Predictions of a model fitted to DFT (not simulated directly).

ZnTe(110)/KAuO$_{2}$(010) / ML-r²SCAN+rVV10 (remark: this method failed a lab check) / work of separation 0.2 J/m²